Estimated by a model fitted to DFT

surrogate hybrid DFT (HSE06) predicts that In on Al's site next to Li on Al's site in alpha-Al2O3 (space group R-3c) has an E_bind (isolated defects minus complex) for neutral pair from neutral constituents of 0.31 eV.